strontium bismuth titanate (space group I4/mmm)
functional: ML-r2SCAN
E_form: -2.52 eV per atom

Ti2NbO5 (space group Pmn21), (010) slab
functional: ML-r²SCAN+U+rVV10
ionization potential (IP): 4.38 eV